Machine-learning estimates, not calculations

According to estimated r2SCAN, vacancy-mediated Mn diffusion on the Ge sublattice in cubic Ge in Fd-3m, #227 (diamond-cubic, 2+ charge state) has a migration barrier of 1.16 eV. At the estimated HSE06 level, a Sc–Sn defect pair (Sc_{Zr}–Sn_{Zr}) in monoclinic ZrO2 shows a binding energy Eb for neutral defects (> 0 is attractive) of 0.13 eV. According to ML-predicted r2SCAN, vacancy-mediated Ni diffusion on the Ca sublattice in cubic CaF2 in Fm-3m, #225 (fluorite-type, 2- charge state) has a migration barrier of 1.89 eV. At the ML-r2SCAN level, vacancy-mediated B diffusion on the Ni sublattice in cubic NiSi2 in Fm-3m, #225 (fluorite-type) shows a migration barrier of 2.48 eV. At the estimated HSE06 level, Br on As's site next to Sn on Ga's site in zinc-blende GaAs in F-43m shows a binding energy Eb for Br_{As}[+2] + Sn_{Ga}[+1] → (Br_{As}–Sn_{Ga})[+3] (> 0 is attractive) of -0.84 eV. At the ML-HSE06 level, S on N's site next to interstitial Mn in h-BN in P63/mmc (remark: shallow levels aren't counted) shows an acceptor level (0/-1) above Ev of 5.54 eV. According to ML-HSE06, Se_{i} diffusion in rhombohedral Al2O3 in R-3c, #167 (corundum, 2+ charge state) has a migration barrier of 2.37 eV. According to ML-estimated HSE06, a Sc–Li defect pair (Sc_{Ti}–Li_{i}) in anatase (TiO2) has a binding energy Eb for EF at midgap (> 0 is attractive) of 0.09 eV.